# ML estimates for real and hypothetical materials (not calculations)

Formula, Symmetry, Functional, Negative ratio of transverse to axial strain
orthorhombic Ti7Si3, "Fmmm, #69", ML-DFT-r2SCAN, 0.275